These calculated values have been blurred a little, so none is exact.

The upper bound on the migration barrier (in all three dimensions) for migration of the Si_Ga–V_Ga pair in gallium(III) oxide (Ga2O3) (C2/m, no. 12, β-phase, doubly negative) (remark: r2SCAN's barrier changed by +0.40 eV from the smaller supercell to the larger, so it may not be converged in the cell's size), according to approximate r2SCAN, is about 2.9 eV.
What does approximate r2SCAN give for the upper bound on the migration barrier (in all three dimensions) of migration of the Y_Ti–V_Ti pair in titania (TiO2) (P42/mnm, no. 136, rutile, net charge -5) (remark: The guest and the vacancy have formal charges of one sign, so they may repel, and be kept together only by the definition)? 2.40 eV.
We report the approximate r2SCAN upper bound on the migration barrier (in all three dimensions) for germanium diffusing interstitially in silicon dioxide (SiO2) (P3221, no. 154, α-quartz, net charge 0) (remark: r2SCAN's barrier changed by +0.38 eV from the smaller supercell to the larger, so it may not be converged in the cell's size; The lowest form's or the saddle's largest moves, in the smaller cell and then in HSE06, add up to over 0.8 Å, so HSE06's value is less sure) as about 0.87 eV.
Estimated upper bound on the migration barrier (in all three dimensions) for tungsten diffusing interstitially in silicon carbide (SiC) (P63mc, no. 186, 4H, net charge 0) (approximate r2SCAN): 3.73 eV.
In the case of palladium diffusing interstitially in aluminum oxide (Al2O3) (C2/m, no. 12, θ-phase, net charge 0), the upper bound on the migration barrier (in all three dimensions) from approximate r2SCAN is about 2.65 eV.
System: silver diffusing interstitially in hafnia (HfO2) (Pca21, no. 29, polar orthorhombic, singly positive); functional: approximate r2SCAN; upper bound on the migration barrier (within the (0 1 0) plane): 1.9 eV.
Within approximate r2SCAN, the upper bound on the migration barrier (in all three dimensions) for tin diffusing interstitially in germania (GeO2) (P42/mnm, no. 136, rutile, doubly positive) (remark: r2SCAN's barrier changed by -0.31 eV from the smaller supercell to the larger, so it may not be converged in the cell's size; In r2SCAN, at the highest saddle, a mostly filled level lies 0.25 eV above the host's conduction edge, so with that method's gap the defect may not hold this charge there) comes to 3.1 eV.
Going by approximate r2SCAN, the upper bound on the migration barrier (within the (2 0 -1) plane) for hydrogen diffusing interstitially in aluminum oxide (Al2O3) (C2/m, no. 12, θ-phase, singly positive) should be about 1.78 eV.
At the approximate r2SCAN level, the upper bound on the migration barrier (in all three dimensions) for sulfur diffusing interstitially in magnesia (MgO) (Fm-3m, no. 225, rock-salt, doubly positive) is about 0.66 eV.
At the approximate r2SCAN level, the upper bound on the migration barrier (in all three dimensions) for Sn migration by the interstitial mechanism in Al2O3 (C2/m, θ-phase, charge 0) is about 3.0 eV.
Method: approximate r2SCAN; property: upper bound on the migration barrier (in all three dimensions); structure: germanium diffusing interstitially in gallium(III) oxide (Ga2O3) (C2/m, no. 12, β-phase, doubly positive); value: about 2.09 eV.
Next is ruthenium diffusing interstitially in yttrium trifluoride (YF3) (Pnma, no. 62, orthorhombic, singly positive, unpaired electrons: 1), where approximate r2SCAN puts the upper bound on the migration barrier (in all three dimensions) at 2.2 eV.
Approximate r2SCAN upper bound on the migration barrier (in all three dimensions) for Zn migration by the vacancy mechanism in AlN (P63mc, wurtzite, on Al's site, paired with a vacancy of Al, charge -4) (remark: The guest and the vacancy have formal charges of one sign, so they may repel, and be kept together only by the definition): 2.54 eV.
The upper bound on the migration barrier (in all three dimensions) for migration of the Pt_Ru–V_Ru pair in ruthenium metal (Ru) (P63/mmc, no. 194, hcp), according to approximate r2SCAN, is about 1.92 eV.
Approximate r2SCAN predicts the upper bound on the migration barrier (within the (1 0 0) plane) for C migration by the interstitial mechanism in ZrO2 (P21/c, monoclinic, charge +4) to be 1.36 eV.
For reference, the approximate r2SCAN upper bound on the migration barrier (in all three dimensions) for Mg migration by the vacancy mechanism in HfO2 (P21/c, monoclinic, on Hf's site, paired with a vacancy of Hf, charge -6) (remark: The guest and the vacancy have formal charges of one sign, so they may repel, and be kept together only by the definition) is 3.10 eV.
The upper bound on the migration barrier (within the (1 0 0) plane) obtained with approximate r2SCAN for migration of the S_O–V_O pair in zirconium dioxide (ZrO2) (P21/c, no. 14, monoclinic, net charge 0) (remark: In HSE06, in the smaller cell, the end of a hop relaxed to below the form that HSE06's barrier counts from, so that barrier may be too low by about 0.1 eV) is about 2.26 eV.
